Estimates for ideal, clean interfaces

We ran ML-predicted r²SCAN+rVV10 on tetragonal FePt(101) on top of rhombohedral RbNdO2(0001) (remark: this method failed a lab check: work of separation) and found that its work of separation is 0.54 J m⁻².
When cubic BeSe(100) on top of orthorhombic InBr(010) is calculated with ML-predicted r²SCAN+rVV10, the work of separation is 0.45 J m⁻².
We ran ML-predicted r²SCAN+rVV10 on tetragonal V3B2(110) on top of hexagonal Tm(0001) and found that its work of separation is 4.1 J m⁻².
We ran ML-predicted r²SCAN+rVV10 on orthorhombic NaMgF3(101) on top of cubic CaO(100) and found that its work of separation is 0.76 J m⁻².
We ran ML-predicted r²SCAN+rVV10 on hexagonal TiSe(10-10) on top of cubic ScSb(100) and found that its work of separation is 0.46 J m⁻².
We ran ML-predicted r²SCAN+rVV10 on cubic ThN(111) on top of cubic Mo(110) and found that its work of separation is 3.67 J m⁻².
When cubic LaPd3(110) on top of hexagonal TiB2(10-12) is calculated with ML-predicted r²SCAN+rVV10, the work of separation is 3.53 J m⁻².
When orthorhombic AlInN2(010) [wurtzite (10-10)] on top of trigonal BaMg2P2(10-11) is calculated with ML-predicted r²SCAN+rVV10, the work of separation is 1.18 J m⁻².
When Im-3m Mo(110) on Pnma GdGaO3(001) is calculated with ML-predicted r²SCAN+rVV10 (remark: this method failed a lab check: work of separation), the work of separation is 2.46 J m⁻².
We ran ML-predicted r²SCAN+rVV10 on tetragonal CuAl2(211) on top of cubic Na(100) and found that its work of separation is 1.11 J m⁻².
We ran ML-predicted r²SCAN+rVV10 on cubic Nb3Al2C(110) on top of hexagonal Co(10-10) and found that its work of separation is 3.63 J m⁻².
We ran ML-predicted r²SCAN+rVV10 on hexagonal LiPd(10-10) on top of cubic NbO(100) and found that its work of separation is 3.45 J m⁻².
When cubic Bi2Ir2O7(111) on top of cubic Nb3Te(111) is calculated with ML-predicted r²SCAN+rVV10, the work of separation is 3.89 J m⁻².
When F-43m BeS(111)B on R-3m RbHoO2(0001) is calculated with ML-predicted r²SCAN+rVV10, the work of separation is 0.35 J m⁻².
We ran ML-predicted r²SCAN+rVV10 on Fm-3m Au(100) on Pm-3m ZrIr3(100) and found that its work of separation is 3.88 J m⁻².
When cubic Cu3Au(111) on top of cubic Nb(110) is calculated with ML-predicted r²SCAN+rVV10, the work of separation is 3.69 J m⁻².
When cubic Ag(100) on top of hexagonal SrP(10-10) is calculated with ML-predicted r²SCAN+rVV10 (remark: this method failed a lab check: work of separation), the work of separation is 1.38 J m⁻².
We ran ML-predicted r²SCAN+rVV10 on P42/mnm V8N(110) on P-4m2 CdZnTe2(112) [zincblende (110)] (remark: this method failed a lab check: work of separation) and found that its work of separation is 2.3 J m⁻².
When rhombohedral CdCN2(11-20) on top of cubic KBr(110) is calculated with ML-predicted r²SCAN+rVV10, the work of separation is 0.62 J m⁻².
We ran ML-predicted r²SCAN+rVV10 on orthorhombic BaCO3(001) on top of orthorhombic RuAs2(010) and found that its work of separation is 0.33 J m⁻².
We ran ML-predicted r²SCAN+rVV10 on Cu(111) in contact with CuAl2-type Ta2Si(101) (remark: this method has passed no lab check, and failed one on pairs that react) and found that its work of separation is 3.47 J m⁻².
When orthorhombic ZrSi2(021) on top of orthorhombic Co2Si(101) is calculated with ML-predicted r²SCAN+rVV10, the work of separation is 4.32 J m⁻².
When Rh(111) in contact with Sr-ended cubic perovskite-type SrVO3(001) is calculated with ML-predicted r²SCAN+rVV10 (remark: this method has passed no lab check, and failed one on pairs that react), the work of separation is 1.31 J m⁻².
When cubic TbZn(100) on top of cubic CsPbBr3(110) is calculated with ML-predicted r²SCAN+rVV10 (remark: this method failed a lab check: work of separation), the work of separation is 1.65 J m⁻².